Values estimated by a neural network for possibly hypothetical materials (not simulated directly).

At the ML-DFT (r2SCAN) level, the interface between crystalline Zr3ScC4 and amorphous zirconia (remark: a learned potential made the glass) shows a unrelaxed work of separation of 4.04 J/m².
At the ML-DFT (r2SCAN) level, the interface between Cu3Bi and amorphous alumina (remark: a learned potential made the glass) shows a unrelaxed work of separation of 0.29 J/m².
At the ML-DFT (r2SCAN) level, the interface between BaW and amorphous zirconia (remark: a learned potential made the glass) shows a unrelaxed work of separation of 2.58 J/m².
At the ML-DFT (r2SCAN) level, the interface between Sb3Zn and amorphous silica (remark: a learned potential made the glass) shows a unrelaxed work of separation of 0.09 J/m².
According to ML-DFT (r2SCAN), the interface between manganese monosilicide and amorphous zirconia, with 7 interfacial O atoms per nm² (remark: a learned potential made the glass) has a unrelaxed work of separation of 2.98 J/m².
According to ML-DFT (r2SCAN), the interface between W3Al and amorphous hafnium oxide (remark: a learned potential made the glass) has a unrelaxed work of separation of 2.55 J/m².
According to ML-DFT (r2SCAN), the interface between RuSc and amorphous hafnium silicate (remark: a learned potential made the glass) has a unrelaxed work of separation of 2.64 J/m².
At the ML-DFT (r2SCAN) level, the interface between Si3Cr and amorphous hafnium oxide (remark: a learned potential made the glass) shows a unrelaxed work of separation of 1.77 J/m².
According to ML-DFT (r2SCAN), Fe3Sc on amorphous ZrO2 with 4.5 O/nm² between them (remark: a learned potential made the glass) has a unrelaxed work of separation of 3.83 J/m².
At the ML-DFT (r2SCAN) level, the interface between largely disordered Cd3Al and amorphous alumina (remark: a learned potential made the glass) shows a unrelaxed work of separation of 1.08 J/m².
At the ML-DFT (r2SCAN) level, the interface between largely disordered LuW and amorphous hafnium oxide, with 2 interfacial O atoms per nm² (remark: a learned potential made the glass) shows a unrelaxed work of separation of 4.33 J/m².
According to ML-DFT (r2SCAN), the interface between Bi3Sn and amorphous hafnium oxide (remark: a learned potential made the glass) has a unrelaxed work of separation of 0.25 J/m².
At the ML-DFT (r2SCAN) level, the interface between largely disordered OsLa and amorphous zirconia (remark: a learned potential made the glass) shows a unrelaxed work of separation of 4.00 J/m².
At the ML-DFT (r2SCAN) level, the interface between SiAl and amorphous hafnium oxide (remark: a learned potential made the glass) shows a unrelaxed work of separation of 2.41 J/m².
According to ML-DFT (r2SCAN), the interface between Ru3Ti and amorphous zirconia (remark: a learned potential made the glass) has a unrelaxed work of separation of 2.86 J/m².
At the ML-DFT (r2SCAN) level, AlNb on amorphous HfSiO4 (remark: a learned potential made the glass) shows a unrelaxed work of separation of 1.23 J/m².
At the ML-DFT (r2SCAN) level, the interface between RuW and amorphous zirconia, with 2 interfacial O atoms per nm² (remark: a learned potential made the glass) shows a unrelaxed work of separation of 3.00 J/m².
At the ML-DFT (r2SCAN) level, the interface between NbSi3 and amorphous zirconia, with 4.5 interfacial O atoms per nm² (remark: a learned potential made the glass) shows a unrelaxed work of separation of 3.09 J/m².
According to ML-DFT (r2SCAN), the interface between crystalline HfTa and amorphous hafnium oxide, with 2 interfacial O atoms per nm² (remark: a learned potential made the glass) has a unrelaxed work of separation of 3.54 J/m².
According to ML-DFT (r2SCAN), the interface between PtIr and amorphous silica (remark: a learned potential made the glass) has a unrelaxed work of separation of 0.39 J/m².
According to ML-DFT (r2SCAN), the interface between crystalline AlMo and amorphous hafnium oxide (remark: a learned potential made the glass) has a unrelaxed work of separation of 2.43 J/m².
At the ML-DFT (r2SCAN) level, the interface between Ba3Ag and amorphous alumina (remark: a learned potential made the glass) shows a unrelaxed work of separation of 2.28 J/m².
At the ML-DFT (r2SCAN) level, the interface between Cd3Nb and amorphous hafnium silicate (remark: a learned potential made the glass) shows a unrelaxed work of separation of 0.44 J/m².
At the ML-DFT (r2SCAN) level, the interface between Mn3Ti and amorphous alumina (remark: a learned potential made the glass) shows a unrelaxed work of separation of 2.98 J/m².
According to ML-DFT (r2SCAN), crystalline Ta3TiN4 on amorphous Al2O3 with 2 O/nm² between them (remark: a learned potential made the glass) has a unrelaxed work of separation of 2.22 J/m².
At the ML-DFT (r2SCAN) level, the interface between largely disordered HfSn and amorphous hafnium oxide, with 7 interfacial O atoms per nm² (remark: a learned potential made the glass) shows a unrelaxed work of separation of 3.65 J/m².
According to ML-DFT (r2SCAN), RuV on amorphous HfSiO4 (remark: a learned potential made the glass) has a unrelaxed work of separation of 1.71 J/m².
At the ML-DFT (r2SCAN) level, the interface between Ag3Sc and amorphous alumina (remark: a learned potential made the glass) shows a unrelaxed work of separation of 1.86 J/m².
At the ML-DFT (r2SCAN) level, the interface between largely disordered Hf3Rh and amorphous alumina, with 2 interfacial O atoms per nm² (remark: a learned potential made the glass) shows a unrelaxed work of separation of 3.71 J/m².
According to ML-DFT (r2SCAN), the interface between crystalline triniobium aluminide and amorphous zirconia, with 2 interfacial O atoms per nm² (remark: a learned potential made the glass) has a unrelaxed work of separation of 3.28 J/m².
According to ML-DFT (r2SCAN), the interface between crystalline IrRu and amorphous zirconia, with 7 interfacial O atoms per nm² (remark: a learned potential made the glass) has a unrelaxed work of separation of 1.65 J/m².
According to ML-DFT (r2SCAN), the interface between Nb3Ta and amorphous silica (remark: a learned potential made the glass) has a unrelaxed work of separation of 2.42 J/m².